Surrogate-model predictions

| compound | symmetry | case | theory | result |
|---|---|---|---|---|
| monoclinic HfO2 | P21/c | Cu on Hf's site next to Nb on Hf's site | ML-HSE06 hybrid DFT | binding energy (positive if they attract) (Cu_Hf(-3) + Nb_Hf(+1) → Cu_Hf–Nb_Hf(-2)) 1.07 eV |
| cubic Y2O3 | Ia-3 | hydrogen in an interstitial position next to gallium substituting for oxygen | ML-predicted HSE06 hybrid DFT | binding energy (positive if they attract) (Ga_O(+1) + H_i(+1) → Ga_O–H_i(+2)) 0.8 eV |
| low quartz (SiO2) | - | iron in an interstitial position next to carbon substituting for oxygen | ML-estimated HSE06 hybrid DFT | binding energy (positive if they attract) (Fermi level at the conduction band's bottom) 0.86 eV |
| c-Si | - | antimony on a lattice site next to magnesium on a lattice site | estimated HSE06 hybrid DFT | binding energy (positive if they attract) (Mg_Si(-1) + Sb_Si(+1) → Mg_Si–Sb_Si(0)) 0.91 eV |
| tetragonal HfSiO4 | I4_1/amd | molybdenum substituting for silicon next to lanthanum substituting for hafnium | ML-HSE06 hybrid DFT | binding energy (positive if they attract) (La_Hf(-1) + Mo_Si(0) → La_Hf–Mo_Si(-1)) 0.21 eV |
| ZB InP | - | scandium substituting for indium next to barium substituting for indium | estimated HSE06 hybrid DFT | binding energy (positive if they attract) (Fermi level at the valence band's top) 0.16 eV |
| monoclinic ZnGaInO4 | P2/m | fluorine in an interstitial position next to scandium substituting for indium, compositionally ordered alloy | ML-predicted HSE06 hybrid DFT | binding energy (positive if they attract) (between neutral defects) 0.33 eV |
| diamond-cubic Ge | Fd-3m | Hf on Ge's site next to In on Ge's site | surrogate HSE06 hybrid DFT | binding energy (positive if they attract) (Fermi level at mid-gap) -0.07 eV |
| zinc-blende CdTe | F-43m | oxygen substituting for tellurium next to fluorine substituting for tellurium | estimated HSE06 hybrid DFT | binding energy (positive if they attract) (F_Te(-1) + O_Te(0) → F_Te–O_Te(-1)) 0.37 eV |
| α-Al2O3 | - | aluminum vacancy defect next to carbon substituting for oxygen | estimated HSE06 hybrid DFT | binding energy (positive if they attract) (C_O(+3) + v_Al(-2) → C_O–v_Al(+1)) 6.03 eV |
| h-BN | P6_3/mmc | niobium substituting for boron next to nitrogen on the boron site | ML-predicted HSE06 hybrid DFT | binding energy (positive if they attract) (between neutral defects) 1.55 eV |
| zinc-blende GaAs | - | scandium substituting for gallium next to boron substituting for gallium | estimated HSE06 hybrid DFT | binding energy (positive if they attract) (B_Ga(0) + Sc_Ga(0) → B_Ga–Sc_Ga(0)) 0.06 eV |
| c-BAs | - | cadmium substituting for boron next to aluminum substituting for boron | ML-HSE06 hybrid DFT | binding energy (positive if they attract) (Al_B(0) + Cd_B(-1) → Al_B–Cd_B(-1)) -0.09 eV |
| beta-Ga2O3 | - | fluorine in an interstitial position next to sodium substituting for gallium | surrogate HSE06 hybrid DFT | binding energy (positive if they attract) (Na_Ga(-2) + F_i(0) → Na_Ga–F_i(-2)) 0.83 eV |
| wurtzite AlN | P63mc | Be on Al's site next to Ni on Al's site | surrogate HSE06 hybrid DFT | binding energy (positive if they attract) (Fermi level at the valence band's top) 0.25 eV |
| α-BeO | - | hafnium substituting for beryllium next to chlorine substituting for oxygen | estimated HSE06 hybrid DFT | binding energy (positive if they attract) (Cl_O(+1) + Hf_Be(0) → Cl_O–Hf_Be(+1)) 1.04 eV |